Task: estimate the ML-r²SCAN+rVV10 shifted to the HSE06 gap result for Rb₂SrSn₂Te₈Pb₃ (I4̄2m, no. 121).
Answer: long-wavelength refractive index 3.2

Task: estimate the ML-r²SCAN+rVV10 result for La3AuSe (Cmcm).
Answer: volumetric mass density 7.6 g cm⁻³

Q: What does ML-DFT-r2SCAN give for GaScMgS₄ (Pnma, no. 62) (at 300 K)?
A: The LTC along the c-axis is 5 W/m·K.

Task: estimate the ML-DFT-r2SCAN result for Ir₃Cr₂MnTi₂ (P3̄m1, no. 164).
Answer: R(450 nm) 57 %

Task: estimate the ML-DFT-r2SCAN result for AlNdSrGeO₆ (C2/c, no. 15).
Answer: phonon band centre 367 cm⁻¹

Q: What does ML-DFT-r2SCAN give for In₂NpGe₂ (I4/mmm, no. 139)?
A: The total magnetic moment per atom is 0.00 Bohr magnetons per atom.

Q: What does ML-DFT-r2SCAN give for Si₂Fe₂Zn₁₅ (R3̄m, no. 166)?
A: The lightness (L*) is 83.

Q: What does ML-DFT-r2SCAN give for Al₄Mn₅Ta (P4/mmm, no. 123)?
A: The total DOS at the Fermi energy calculated with SOC is 0.43 per eV per atom.

Q: What does ML-DFT-r2SCAN give for Ru₂SnTi₁₅Y₉ (P4̄m2, no. 115)?
A: The K/G is 2.5.

Q: What does ML-r²SCAN + SOC give for Fe6GeBr8 (Fm-3m)?
A: The energy separation of the spin-split valence bands is 0.0 meV.

Q: What does ML-r²SCAN+rVV10 give for PtZr₂As₂ (C2/m, no. 12)?
A: The ħω_p,min is 1.9 eV.

Task: estimate the ML-DFT-r2SCAN result for Co2SbP (Pmc21).
Answer: bulk modulus of elasticity 149 GPa